Surrogate-model predictions

{"formula": "diamond cubic Si", "sg": "Fd-3m", "case": "Te on Si's site next to interstitial Fe", "xc": "ML-predicted HSE06", "remark": "shallow levels aren't counted", "transition level for +2/+1 relative to the VBM [eV]": 0.56}
{"formula": "Sc2O3", "sg": "Ia-3", "case": "migration of interstitial B, bixbyite, charge -1", "xc": "ML-estimated r2SCAN", "long-range migration barrier [eV]": 2.03}
{"formula": "α-quartz SiO2", "sg": "P3221", "case": "N on O's site next to P on O's site", "xc": "ML-estimated HSE06", "binding energy (positive if they attract) (Fermi level at mid-gap) [eV]": 2.24}
{"formula": "4H-SiC", "case": "Sb_Si substitution paired with Ti in place of one Si atom", "xc": "surrogate HSE06", "remark": "shallow levels aren't counted", "transition level below conduction band (+1/0) [eV]": 0.6}
{"formula": "beta-Si3N4", "sg": "P63/m", "case": "Mg_Si-S_N complex", "xc": "ML-predicted HSE06", "remark": "shallow levels aren't counted", "thermodynamic +2/+1 level above the valence band [eV]": 0.05}
{"formula": "θ-Al2O3", "case": "Ni atom at an interstitial site beside Sr replacing an Al atom", "xc": "ML-estimated HSE06", "binding energy (positive if they attract) (between neutral defects) [eV]": 3.48}
{"formula": "bixbyite In2O3", "sg": "Ia-3", "case": "Ge on In's site next to interstitial Na", "xc": "ML-estimated HSE06", "binding energy (positive if they attract) (Ge_In(+1) + Na_i(+1) → Ge_In–Na_i(+2)) [eV]": -0.17}
{"formula": "crystalline InGaZnO4, with Ga and Zn ordered in rows", "case": "Re replacing a Zn atom next to Si at an In site", "xc": "estimated HSE06", "binding energy (positive if they attract) (Re_Zn(+1) + Si_In(+1) → Re_Zn–Si_In(+2)) [eV]": -0.17}
{"formula": "wurtzite AlN", "case": "Li on Al's site next to Mn on Al's site", "xc": "ML-estimated HSE06", "binding energy (positive if they attract) (Fermi level at the valence band's top) [eV]": -0.01}
{"formula": "wurtzite GaN", "case": "As_N-F_i complex", "xc": "estimated HSE06", "remark": "shallow levels aren't counted", "+1/-1 level, VBM-referenced [eV]": 1.25}
{"formula": "tetragonal ZrO2", "case": "Sn on interstitial sites with charge +4", "xc": "ML-predicted HSE06", "rate-limiting migration barrier [eV]": 2.67}
{"formula": "bixbyite Y2O3", "case": "Sc on Y's site next to interstitial Cu", "xc": "ML-predicted HSE06", "fixed-charge binding energy (q = +2) [eV]": 0.4}
{"formula": "α-quartz GeO2", "sg": "P3121", "case": "nearest-neighbor pair of interstitial Cu and Si at an O site", "xc": "ML-estimated HSE06", "stabilization energy of the pair in Si_O(-1) + Cu_i(+1) → Si_O–Cu_i(0) [eV]": 2.22}
{"formula": "monoclinic HfO2", "sg": "P21/c", "case": "In on Hf's site next to P on Hf's site", "xc": "estimated HSE06", "binding energy (attraction positive) for In_Hf(-1) + P_Hf(-3) → In_Hf–P_Hf(-4) [eV]": -0.31}
{"formula": "wurtzite BeO", "case": "S_int^+2", "xc": "ML-predicted r2SCAN", "migration barrier [eV]": 1.87}
{"formula": "diamond", "case": "S_C-Fe_i complex", "xc": "ML-HSE06", "remark": "shallow levels aren't counted", "+1/0 thermodynamic level below the CBM [eV]": 2.45}